Machine-learning estimates, not calculations

Task: estimate the ML-r²SCAN+rVV10 result for the L10 NbIr(101)/orthorhombic perovskite SrRuO$_{3}$(010) interface.
Answer: work per unit area to separate the interface into two free surfaces 4 J/m^2

Q: What does ML-r²SCAN+rVV10 give for the orthorhombic Pb$_{2}$OClF(010)/cubic CrN(100) interface?
A: The work per unit area to separate the interface into two free surfaces is 0.7 J/m^2.

Q: What does ML-r²SCAN+rVV10 give for P63mc Ru7B3(10-10) on I4/mmm In(101)?
A: The work per unit area to separate the interface into two free surfaces is 2.9 J/m^2.

Q: What does ML-r²SCAN+rVV10 give for the fcc Cu(100)/tetragonal Nb$_{5}$Se$_{4}$(110) interface?
A: The work per unit area to separate the interface into two free surfaces is 1.7 J/m^2.